Sr<sub>3</sub>Yb<sub>2</sub>In<sub>30</sub>Ag<sub>20</sub> in No. 187 by ML-r²SCAN -> B<sub>0</sub> 60 GPa